Ti34N35 (#31) by ML-r²SCAN → Drude plasma energy ħΩ_p 3.07 eV
HfTaNbSnO9 (C2/c) by ML-r²SCAN → hole eff. mass 2.73 m_e